Estimated by a model fitted to DFT

estimated HSE06 gives the Ge-on-Zn substitution with substitutional Ag on the Zn site as its nearest neighbour in crystalline InGaZnO4, with Ga and Zn ordered in rows a binding energy (positive if they attract) (Fermi level at the conduction band's bottom) of 0.79 eV.
ML-HSE06 gives P on Si's site next to interstitial K in α-quartz SiO2 (P3221) a binding energy of the neutral pair of 3.98 eV.
estimated HSE06 gives the first-neighbour pair formed by one H atom in an interstitial position and Ca occupying one W site in 2H-WS2 a binding energy (positive if they attract) (Fermi level at the valence band's top) of 1.11 eV.
ML-HSE06 predicts that Nb on Ge's site next to P on Ge's site in quartz-type GeO2 has a binding energy (positive if they attract) (between neutral defects) of 1.22 eV.
ML-estimated HSE06 predicts that the Al_Si-Br_C pair in 4H-SiC has a Fermi-level-dependent binding energy at the conduction band's bottom of 0.45 eV.
ML-HSE06 predicts that the nearest-neighbour configuration of Ti substituting for Si and a single Cl interstitial in orthorhombic Si2N2O has a stabilization energy of the pair in Ti_Si(-1) + Cl_i(-1) → Ti_Si–Cl_i(-2) of 0.14 eV.
surrogate HSE06 predicts that substitutional Mg on the Si site as a nearest neighbour of Sn on the Si sublattice in diamond cubic Si has a neutral-state association energy of 0.61 eV.
ML-HSE06 gives Cl at a site normally held by O paired with Y at a site normally held by Sc at nearest-neighbour distance in cubic Sc2O3 a binding energy for all-neutral constituents of 0.26 eV.
surrogate HSE06 predicts that Si substituting for Se beside N substituting for Se in bulk 2H-WSe2 has an energy released by the reaction N_Se(0) + Si_Se(0) + h⁺ → N_Se–Si_Se(+1) of 0.61 eV.
ML-predicted HSE06 predicts that the La_Sn-Nb_Sn complex in rutile SnO2 has a fixed-charge binding energy (q = 0) of 0.8 eV.
surrogate HSE06 gives the 1NN complex of the O interstitial with Sc at a site normally held by Ga in β-Ga2O3 a binding energy of the complex formed via Sc_Ga(0) + O_i(+1) → Sc_Ga–O_i(+1) of 0.3 eV.
ML-estimated HSE06 predicts that a nearest-neighbor pair of Na at a Sn site and Lu in place of one Sn atom in α-SnO (P4/nmm) has an energy released by the reaction Lu_Sn(-1) + Na_Sn(-1) → Lu_Sn–Na_Sn(-2) of -0.22 eV.
ML-HSE06 predicts that a N_O substitution beside Be at an In site in bixbyite In2O3 has a binding energy (positive if they attract) (Be_In(0) + N_O(+3) → Be_In–N_O(+3)) of 2.91 eV.
estimated HSE06 predicts that a nearest-neighbor pair of a Bi atom occupying a Si site and Ag in place of one Ge atom in zinc-blende SiGe (F-43m) (an ordered alloy) has a stabilization energy of the pair in Ag_Ge(0) + Bi_Si(+1) → Ag_Ge–Bi_Si(+1) of 0.48 eV.
ML-HSE06 gives a nearest-neighbor pair of substitutional indium on the zirconium sublattice and substitutional germanium on the hafnium sublattice in Hf0.5Zr0.5O2 in hafnia's polar orthorhombic form, with Hf and Zr in alternate (001) planes a Fermi-level-dependent binding energy at mid-gap of 0.2 eV.
ML-predicted HSE06 gives the Ga_Cu-P_Cu complex in cuprite (Cu2O) a Fermi-level-dependent binding energy at the valence band's top of -1.27 eV.